RhZnAl2 (space group P-3m1) by ML-r²SCAN -> net magnetic moment 0.00 μB per atom
Pt9Ti12Po8S16 (space group R-3m) by ML-r²SCAN -> net magnetic moment 0.00 μB per atom
SrCoI4 (space group C2/m) by ML-r²SCAN+U+rVV10 -> net magnetic moment 0.00 μB per atom
Mg5Cr3Ge2Mo5 (space group I4mm) by ML-r²SCAN -> net magnetic moment 0.00 μB per atom
La4Ni5Au2 (space group P2/m) by ML-r²SCAN -> net magnetic moment 0.00 μB per atom
LaN2 (space group I4/mmm) by ML-rev-vdW-DF2 -> net magnetic moment 0.00 μB per atom
Tl12W5O16 (space group I-43m) by ML-r²SCAN -> net magnetic moment 0.00 μB per atom
NiSc4TiS8 (space group R3m) by ML-r²SCAN -> net magnetic moment 0.00 μB per atom